Learned estimates of DFT results for materials that may not exist

When a LaNi/amorphous ZrO₂ gate stack is calculated with ML-DFT (r2SCAN) (remark: a learned potential made the glass), the unrelaxed work of separation is 3.38 J/m².
When a largely disordered Zr₃Rh/amorphous Al₂O₃ gate stack is calculated with ML-DFT (r2SCAN) (remark: a learned potential made the glass), the unrelaxed work of separation is 3.91 J/m².
We ran ML-DFT (r2SCAN) on a Mo₃Pt/amorphous SiO₂ gate stack (remark: a learned potential made the glass) and found that its unrelaxed work of separation is 1.34 J/m².
We ran ML-DFT (r2SCAN) on Mn3Rh on amorphous Al2O3 (remark: a learned potential made the glass) and found that its unrelaxed work of separation is 1.77 J/m².